Output of a DFT surrogate for known or invented materials (not simulated directly)

ML-r2SCAN run on Ti6Pd16Ge7 (space group Fm-3m) finished: B = 169 GPa
ML-r2SCAN run on Y5Mn3Al2 (space group I213) finished: B = 54 GPa